Selenium on the nitrogen site in Al2(CN2)3 [R-3c] was studied in ML-DD-RSH-CAM (remark: further charges may be stable), where its trap level E_t − E_v (0/1-) equals 3.95 eV.
Within ML-r2SCAN with HSE06 band edges, iridium on the zinc site in ZnAlON [Pmc21] (remark: further charges may be stable) is found to have a trap level E_t − E_v (0/1-) of 2.80 eV.
Within ML-r2SCAN with HSE06 band edges, Li on Mg's site in CuMg2GaS4 [I-42m] (remark: further charges may be stable) is found to have a trap level E_t − E_v (0/1-) of 0.75 eV.
Within ML-r2SCAN with HSE06 band edges, oxygen on the fluorine site in Ba3HfF10 [Cmcm] (remark: further charges may be stable) is found to have a trap level E_t − E_v (0/1-) of 4.00 eV.